Formula; Symmetry; Case; Method; Remark; Result
La₀.₅Y₀.₅ScO₃/CaZr₀.₂₅Ti₀.₇₅O₃ heterojunction, (001) orientation, at the in-plane lattice constant of K₀.₅Ag₀.₅NbO₃; -; -; an ML model of a dielectric-dependent hybrid + spin-orbit coupling; this method failed a lab check; CBM of CaZr₀.₂₅Ti₀.₇₅O₃ relative to La₀.₅Y₀.₅ScO₃ -2.49 eV
(001) diniobium pentoxide surface; Pmmn; -; ML-r2SCAN meta-GGA; -; surface energy γ 0.60 J/m2
Fe₃Gd₄O₁₂; P-1; -; ML-r2SCAN meta-GGA; -; static dielectric constant κ 21.8
Ca6AgZn; I4/mmm; (001) surface; ML-r2SCAN meta-GGA; -; workfunction 2.91 eV